Estimates for ideal, clean interfaces

With ML-estimated r2SCAN+rVV10, we obtain for the Sr<sub>3</sub>V<sub>2</sub>O<sub>8</sub>(01-12) [R-3m]/ZrSe<sub>3</sub>(001) [P2<sub>1</sub>/m] interface a work of separation of 0.32 J/m².
With ML-estimated r2SCAN+rVV10, we obtain for the NiS(11-20) [R3m]/TiIr<sub>3</sub>(110) [Pm-3m] interface a work of separation of 2.97 J/m².
With ML-estimated r2SCAN+rVV10, we obtain for the K<sub>2</sub>PtS<sub>2</sub>(011) [Immm]/BaZnF<sub>4</sub>(110) [Cmc2<sub>1</sub>] interface a work of separation of 0.83 J/m².
Calculations on the Al<sub>4</sub>C<sub>3</sub>(0001) [R-3m]/MgPSe<sub>3</sub>(0001) [R-3] interface with ML-estimated r2SCAN+rVV10 yield a work of separation of 0.37 J/m².
Calculations on the FeSi(110) [P2<sub>1</sub>3]/InGaSb<sub>2</sub>(100) [P-4m2] [zincblende (110)] interface with ML-estimated r2SCAN+rVV10 yield a work of separation of 2.13 J/m².
With ML-estimated r2SCAN+rVV10, we obtain for the GaSe(0001) [P-6m2]/InI(001) [Cmcm] interface a work of separation of 0.24 J/m².
Calculations on the Nb<sub>3</sub>Te(100) [Pm-3n]/TbN(100) [Fm-3m] interface with ML-estimated r2SCAN+rVV10 (remark: this method failed a lab check: work of separation) yield a work of separation of 2.52 J/m².
With ML-estimated r2SCAN+rVV10, we obtain for the TiSe(10-10) [P6<sub>3</sub>/mmc]/Nb<sub>6</sub>C<sub>5</sub>(021) [C2/m] interface a work of separation of 2.58 J/m².